Estimated by a model fitted to DFT

estimated DFT-HSE06 run on 4H-SiC, (Se_Si + Ge_Si) complex finished: binding energy (neutral defects, isolated defects minus complex) = 0 eV
ML-predicted DFT-HSE06 run on HfO2 (Pca21), Ca on Hf's site next to P on Hf's site finished: binding energy (Ca_Hf′′ + P_Hf′ ⇌ (Ca_Hf-P_Hf)′′′, isolated defects minus complex) = 0.12 eV
surrogate DFT-r2SCAN run on Ge (Fd-3m), Ru migration by the vacancy mechanism, diamond-cubic, on Ge's site, paired with a vacancy of Ge, charge +1 finished: migration barrier = 1.3 eV
ML-estimated DFT-HSE06 run on corundum (Al2O3), (H_i + K_Al) complex (remark: shallow levels aren't counted) finished: charge-state transition level (+/0) referenced to the VBM = 1.32 eV
surrogate DFT-HSE06 run on quartz (SiO2) (#154), (Re_Si + Hf_Si) complex finished: binding energy (Hf_Si^× + Re_Si^••• ⇌ (Hf_Si-Re_Si)^•••, isolated defects minus complex) = 0.09 eV
ML-estimated DFT-HSE06 run on Si2N2O (Cmc21), vacancy of O next to interstitial Fe (remark: shallow levels aren't counted) finished: charge-state transition level (-/2-) referenced to the VBM = 6.12 eV
ML-predicted DFT-HSE06 run on beta-Si3N4, (Fe_i + Sc_Si) complex finished: binding energy (Sc_Si′ + Fe_i′′ ⇌ (Sc_Si-Fe_i)′′′, isolated defects minus complex) = -0.37 eV
estimated DFT-HSE06 run on tetragonal SrTiO3, (Ti_O + In_Ti) complex (remark: shallow levels aren't counted) finished: charge-state transition level (+/0) referenced to the VBM = 2.88 eV
ML-predicted DFT-HSE06 run on h-BN, (Mn_i + Sc_B) complex (remark: shallow levels aren't counted) finished: charge-state transition level (0/-) under the CBM = 0.57 eV
ML-DFT-HSE06 run on ordered Hf0.5Zr0.5O2 (#7), (Sr_Hf + Be_Zr) complex, modeled as an ordered alloy (remark: shallow levels aren't counted) finished: charge-state transition level (0/-) referenced to the VBM = 1.4 eV
ML-predicted DFT-HSE06 run on AlN, (Mn_Al + Ge_Al) complex (remark: shallow levels aren't counted) finished: charge-state transition level (3+/2+) referenced to the VBM = 0.08 eV
surrogate DFT-HSE06 run on cubic Sc2O3, (N_i + Cu_i) complex finished: binding energy (E_F at the CBM, isolated defects minus complex) = 0.32 eV
estimated DFT-HSE06 run on A-type La2O3, (H_i + Cl_i) complex finished: binding energy (Cl_i^• + H_i^• ⇌ (Cl_i-H_i)^••, isolated defects minus complex) = 0.17 eV
surrogate DFT-HSE06 run on MgO, (La_Mg + C_O) complex finished: binding energy (C_O^× + La_Mg^• ⇌ (C_O-La_Mg)^•, isolated defects minus complex) = 0.35 eV
estimated DFT-HSE06 run on molybdenite (MoS2) (#194), (Y_Mo + Mg_Mo) complex (remark: shallow levels aren't counted) finished: charge-state transition level (2-/3-) referenced to the VBM = 1.41 eV
ML-DFT-r2SCAN run on TaC (Fm-3m), Be migration by the vacancy mechanism, rock-salt, on C's site, paired with a vacancy of C finished: migration barrier = 3.87 eV
ML-predicted DFT-HSE06 run on β-Ga2O3 (C2/m), Na on Ga's site next to interstitial C finished: binding energy (neutral defects, isolated defects minus complex) = 5.57 eV
ML-estimated DFT-HSE06 run on GaN, (C_Ga + Ag_Ga) complex finished: binding energy (E_F at the VBM, isolated defects minus complex) = 1.01 eV
surrogate DFT-HSE06 run on zinc-blende ZnS (#216), (Be_Zn + Be_Zn) complex (remark: shallow levels aren't counted) finished: charge-state transition level (+/0) referenced to the VBM = 0.25 eV
ML-DFT-r2SCAN run on orthorhombic YF3 (#62), migration of the Cr interstitial, q = +2 finished: migration barrier = 1.55 eV
estimated DFT-r2SCAN run on orthorhombic NiSi (#62), migration of the F interstitial finished: migration barrier = 0.51 eV
surrogate DFT-HSE06 run on zinc-blende Si0.5Ge0.5, (Ni_i + Al_Si) complex, modeled as an ordered alloy finished: binding energy (E_F at the VBM, isolated defects minus complex) = 0.55 eV
estimated DFT-HSE06 run on diamond (C), (Fe_i + C_i) complex finished: binding energy (neutral defects, isolated defects minus complex) = 4.52 eV
surrogate DFT-HSE06 run on monoclinic ZrO2 (P21/c), Ge on Zr's site next to Si on Zr's site (remark: shallow levels aren't counted) finished: charge-state transition level (0/2-) referenced to the VBM = 3.73 eV
ML-estimated DFT-HSE06 run on α-quartz GeO2 (P3121), N on O's site next to Sr on Ge's site finished: binding energy (N_O^• + Sr_Ge^× ⇌ (N_O-Sr_Ge)^•, isolated defects minus complex) = 3.05 eV
ML-predicted DFT-HSE06 run on diamond cubic Si (Fd-3m), interstitial vanadium (V, which isn't a vacancy) next to interstitial vanadium (V, which isn't a vacancy) finished: binding energy (vanadium_i^• + vanadium_i^• ⇌ (vanadium_i-vanadium_i)^••, isolated defects minus complex) = 0.7 eV
ML-predicted DFT-HSE06 run on cubic BAs, (N_i + V_As) complex (remark: shallow levels aren't counted) finished: charge-state transition level (0/-) referenced to the VBM = 1.28 eV
surrogate DFT-HSE06 run on bixbyite In2O3 (Ia-3), Mn on In's site next to Zr on In's site finished: binding energy (Fermi level at the host's own trapped hole's level, isolated defects minus complex) = -0.55 eV
estimated DFT-HSE06 run on bixbyite Y2O3 (#206), migration of the vanadium interstitial, q = 0 finished: migration barrier = 1.28 eV
surrogate DFT-HSE06 run on CdTe, (H_i + Ca_Cd) complex finished: binding energy (neutral defects, isolated defects minus complex) = 0.21 eV
ML-predicted DFT-r2SCAN run on ZnO, migration of the S interstitial, q = +4 finished: migration barrier = 1.43 eV
estimated DFT-HSE06 run on wurtzite BeO (#186), migration of the S interstitial, q = +2 finished: migration barrier = 1.85 eV